Neural-network predictions for real and hypothetical materials.

Task: estimate the ML-r²SCAN result for the La_Pd + Pd_La antisite pair in PdLa3 (space group Pm-3m) (charge: 0).
Answer: formation energy of a close antisite pair 1.65 eV

Q: What does ML-r²SCAN+rVV10 with HSE06 band edges give for Cu(001) on Mg2SiO4(100) (olivine structure)?
A: The n-type Schottky barrier height is 3.30 eV.

Task: estimate the ML-r²SCAN result for Rb2NaC6N9 (space group Cc).
Answer: εs 4.83

Q: What does ML-r²SCAN give for the (10-2) face of MgZnFe4Bi2O12 (space group P1)?
A: The E_surf is 0.89 J/m^2.

Q: What does ML-r²SCAN give for AlTiNbO6 (space group Pc)?
A: The B0 is 224 GPa.

Task: estimate the ML-r²SCAN result for Zr2Ni2Se (space group P-6).
Answer: formation energy per atom -0.78 eV atom⁻¹

Q: What does ML-HSE06 give for Ag2AuIrS4 (space group Pbam)?
A: The formation energy per atom is -0.29 eV atom⁻¹.

Q: What does ML-r²SCAN with HSE06 band edges give for a W-on-N antisite in Mg3WN4 (space group Pmn21) (remark: further charges may be stable)?
A: The (-1/0) charge transition level above the VBM is 3.70 eV.

Task: estimate the ML-r²SCAN result for ordered In0.5Ga1.5O3 (space group C2/c).
Answer: εs 10.7

Q: What does ML-r²SCAN+rVV10 give for a-Zr0.55Si0.28Hf0.17O2 (remark: a learned potential made the glass)?
A: The ΔEf is -3.46 eV atom⁻¹.

Q: What does ML-r²SCAN+D3 give for amorphous Ge18Si7Te60Sb15 (remark: a learned potential made the glass)?
A: The formation energy E_f is 0.02 eV atom⁻¹.

Q: What does ML-r²SCAN+rVV10 give for the 1L-PdS2/As(01-12) interface?
A: The unrelaxed work of separation W_sep is 0.34 J/m^2.

Q: What does ML-HSE06 give for Zn replacing Mg in Mg6SeS5 (space group C2/m) (remark: further charges may be stable)?
A: The (0/+1) charge transition level above the VBM is 0.09 eV.

Task: estimate the ML-r²SCAN result for WMn3C (space group Pm-3m).
Answer: G-modulus 152 GPa

Q: What does ML-r²SCAN+rVV10 with HSE06 band edges give for Cr(110) on V2O5(001) (shcherbinaite structure)?
A: The n-type Schottky barrier height is 0.34 eV.

Task: estimate the ML-HSE06 result for ordered BeSe0.5S0.5 (space group P-4m2).
Answer: ion-clamped dielectric constant 5.22